Estimated by a model fitted to DFT

{"formula": "monoclinic HfO2", "case": "Cd_Hf-V_Hf pair", "xc": "surrogate HSE06", "binding energy (positive if they attract) (Cd_Hf(-1) + v_Hf(0) → Cd_Hf–v_Hf(-1)) [eV]": 0.97}
{"formula": "4H-SiC", "sg": "P63mc", "case": "Zn at a site normally held by C next to Cu at a site normally held by C", "xc": "estimated HSE06", "binding energy for E_F pinned at mid-gap [eV]": 1.1}
{"formula": "cubic Sc2O3", "sg": "Ia-3", "case": "Li at a site normally held by Sc directly beside the B-on-Sc substitution", "xc": "ML-HSE06", "binding energy (positive if they attract) (between neutral defects) [eV]": 1.2}
{"formula": "wurtzite AlN", "sg": "P63mc", "case": "Se at a site normally held by N and the Ca_Al substitutional defect on neighbouring sites", "xc": "ML-HSE06", "binding energy (positive if they attract) (Ca_Al(-1) + Se_N(+1) → Ca_Al–Se_N(0)) [eV]": 0.59}
{"formula": "CuAu-type InGaAs2", "case": "In_Ga substitution next to an extra, interstitial Cr atom, an ordered alloy", "xc": "ML-HSE06", "pair binding energy at total charge +2 [eV]": 0.13}
{"formula": "Si-I", "case": "complex of C on the Si site and Pd replacing a Si atom", "xc": "ML-estimated HSE06", "equilibrium binding energy at mid-gap [eV]": 0.62}
{"formula": "HfZrO4", "sg": "Pc", "case": "cadmium at a zirconium site beside calcium on the hafnium site, an ordered alloy", "xc": "ML-predicted HSE06", "energy released by the reaction Ca_Hf(0) + Cd_Zr(-1) → Ca_Hf–Cd_Zr(-1) [eV]": 0.82}
{"formula": "α-CaF2", "case": "extra, interstitial Co atom beside Sn replacing a Ca atom", "xc": "ML-estimated HSE06", "binding energy at E_F = mid-gap [eV]": -0.34}
{"formula": "β-Si3N4", "case": "Y on the Si sublattice and Al on the Si sublattice on neighbouring sites", "xc": "estimated HSE06", "pair binding energy at total charge +1 [eV]": 0.51}
{"formula": "α-Al2O3", "case": "potassium replacing an aluminum atom next to substitutional lithium on the aluminum sublattice", "xc": "estimated HSE06", "binding energy of the +2 complex [eV]": 2.2}
{"formula": "c-In2O3", "case": "Cu_In-N_O complex", "xc": "surrogate HSE06", "binding energy of the neutral pair [eV]": 2.61}
{"formula": "rock-salt MgO", "case": "Li_Mg-P_O complex", "xc": "ML-estimated HSE06", "complex binding energy with E_F at mid-gap [eV]": 0.04}
{"formula": "monoclinic ZrO2", "sg": "P21/c", "case": "Li on the Zr site paired with substitutional Mn on the Zr sublattice", "xc": "estimated HSE06", "fixed-charge binding energy for Li_Zr(-1) + Mn_Zr(-1) → Li_Zr–Mn_Zr(-2) [eV]": 0.81}
{"formula": "hexagonal GaN", "case": "Re at a site normally held by Ga next to Mg occupying one Ga site", "xc": "ML-HSE06", "binding energy of the neutral pair [eV]": 3.03}
{"formula": "β-Ga2O3", "case": "F at a site normally held by O adjacent to Lu occupying one Ga site", "xc": "estimated HSE06", "fixed-charge binding energy for F_O(+1) + Lu_Ga(0) → F_O–Lu_Ga(+1) [eV]": 0.11}
{"formula": "zinc-blende GaAs", "case": "C_Ga substitutional defect directly beside Ni at an interstitial site", "xc": "ML-HSE06", "fixed-charge binding energy for C_Ga(-1) + Ni_i(0) → C_Ga–Ni_i(-1) [eV]": 0.79}
{"formula": "zinc-blende SiGe", "case": "S_Si-Fe_i pair, an ordered alloy", "xc": "estimated HSE06", "neutral complex dissociation energy [eV]": 0.54}
{"formula": "ceria (CeO2)", "sg": "Fm-3m", "case": "copper atom occupying a cerium site next to indium in place of one cerium atom", "xc": "ML-predicted HSE06", "binding energy (positive if they attract) (Cu_Ce(-1) + In_Ce(-1) → Cu_Ce–In_Ce(-2)) [eV]": 0.47}
{"formula": "tungstenite (WS2)", "sg": "P63/mmc", "case": "Cr_i defect paired with a single Se atom replacing S at nearest-neighbour distance", "xc": "ML-predicted HSE06", "binding energy of the neutral pair [eV]": 0.03}
{"formula": "cubic GaP", "case": "Li on Ga's site next to a vacancy of P", "xc": "ML-predicted HSE06", "energy lowering upon pairing, Li_Ga(-2) + v_P(+1) → Li_Ga–v_P(-1) [eV]": 1.67}
{"formula": "sinoite (Si2N2O)", "case": "C_Si-Y_Si pair", "xc": "surrogate HSE06", "energy gain upon C_Si(0) + Y_Si(-1) → C_Si–Y_Si(-1) [eV]": 0.85}
{"formula": "α-quartz SiO2", "sg": "P3221", "case": "one Ge atom in place of a host Si atom in the first coordination shell of one Fe atom in an interstitial position", "xc": "ML-predicted HSE06", "binding energy of the +2 complex [eV]": 0.11}
{"formula": "BN", "sg": "F-43m", "case": "nearest-neighbour pair of one Si atom in place of a host B atom and substitutional P on the B site", "xc": "estimated HSE06", "equilibrium binding energy at the conduction band's bottom [eV]": 1.75}
{"formula": "zinc-blende InP", "case": "sodium substituting for indium next to an O_i interstitial", "xc": "estimated HSE06", "binding energy (positive if they attract) (Fermi level at mid-gap) [eV]": 0.3}